* Ag2I4Sr (No. 122): ML-r2SCAN+rVV10 hole mass (along c) 1.9 m_e